Estimated by a model fitted to DFT

V$_{3}$B$_{4}$(110) on a Sb(0001) substrate / ML-r²SCAN+rVV10 / work of separation: 1.6 J/m²
Fm-3m HoAs(100) on P63/mmc Re(0001) / ML-r²SCAN+rVV10 / work of separation: 2.5 J/m²
Zn$_{3}$Mo$_{2}$O$_{9}$(001) on a Ho$_{2}$O$_{3}$(100) substrate / ML-r²SCAN+rVV10 / work of separation: 1.4 J/m²
LiTl(110) on a RuAl(110) substrate / ML-r²SCAN+rVV10 / work of separation: 2.4 J/m²
Fm-3m TiN(100) on Cmcm LaRh(111) / ML-r²SCAN+rVV10 / work of separation: 1.5 J/m²
body-centered cubic W(110) on a MoSi$_{2}$(001) substrate / ML-r²SCAN+rVV10 / work of separation: 4.7 J/m²
HoHg(100) on a SiSe$_{2}$(110) substrate / ML-r²SCAN+rVV10 (remark: this method failed a lab check: work of separation) / work of separation: 2.4 J/m²
Os(0001) on LaScO3(100) (orthorhombic perovskite structure) / ML-r²SCAN+rVV10 (remark: this method failed a lab check: a work of adhesion's change between two substrates) / work of separation: 1.7 J/m²